Ge-Te-Se-Sb glass (27 at.% Te, 17 at.% Se and 7 at.% Sb, balance Ge); ML-r²SCAN (remark: a learned potential made the glass); ε(0): 29.0
Hf-Ti-Zr-O glass (cation ratio Hf:Ti:Zr = 51:31:18); ML-r²SCAN (remark: a learned potential made the glass); ε(0): 22.6
silicon calcium yttrium oxide glass (Si0.53Ca0.29Y0.18O1.62); ML-r²SCAN (remark: a learned potential made the glass); ε(0): 9.1
gallium tin indium germanium oxide glass (Ga0.44Sn0.38In0.09Ge0.09O1.735); ML-r²SCAN (remark: a learned potential made the glass); ε(0): 13.1